Machine-learning estimates, not calculations

{"compound": "wurtzite ZnO", "system": "In at a site normally held by Zn and an interstitial Cl atom on neighbouring sites", "method": "surrogate HSE06", "charge-neutral pair binding energy [eV]": -0.57}
{"compound": "zinc-blende GaSb", "system": "C at an interstitial site adjacent to Be substituting for Ga", "method": "ML-estimated HSE06", "energy released by the reaction Be_Ga(-1) + C_i(0) → Be_Ga–C_i(-1) [eV]": 0.5}
{"compound": "InGaZnO4", "space_group": "P2/m", "system": "Ta in place of one In atom next to a Zn vacancy, an ordered alloy", "method": "ML-HSE06", "binding energy (Fermi level at mid-gap) [eV]": 1.53}
{"compound": "Hf0.5Zr0.5O2 in hafnia's polar orthorhombic form, with Hf and Zr in alternate (001) planes", "system": "one Cu atom in place of a host Hf atom in the first coordination shell of the Na_Zr substitutional defect", "method": "ML-estimated HSE06", "Fermi-level-dependent binding energy at mid-gap [eV]": -0.4}